Estimates, from a fitted model

# ML-estimated Poisson's ratio; ML-estimated compression modulus [GPa]; ML-estimated formation enthalpy per atom [eV/atom]
ZrZn2H2O5: 0.34, 90, -2.15
Mo2Ta: 0.34, 260, -0.10
Zr0.94Y0.06O1.971: 0.31, 180, -3.80
Al3ErSi3: 0.26, 80, -0.31
SO: 0.27, 9, -0.85
Ca0.0769Se0.0204Fe0.3873Ga0.5154: 0.27, 110, -0.29
IrHg2S4: 0.33, 63, -0.32
Ru2Mn2O7: 0.32, 200, -1.51
CeIn0.7948Sn0.1403: 0.28, 53, -0.62
Rh3Si: 0.33, 250, -0.55
Ir3C: 0.31, 350, -0.01
Co4AlSr: 0.32, 100, -0.11
WV3Al: 0.30, 190, -0.18
Cr4HfSi4N: 0.21, 180, -0.54
Hf0.77Ta0.23C: 0.18, 260, -1.05
SnCl4 (I4/mmm, #139): 0.28, 8, -1.06
V2O8W: 0.28, 79, -2.22
Mn2TeH2O5: 0.30, 54, -1.50
TiPt0.465Co0.465: 0.35, 180, -0.68
Sr0.01Ba0.99: 0.24, 9, -0.02
Ce0.3Er0.7: 0.25, 36, -0.06
HoCsH4: 0.25, 21, -0.51
Sr6ZrTeO10: 0.27, 90, -2.98
AlTm4: 0.26, 56, -0.25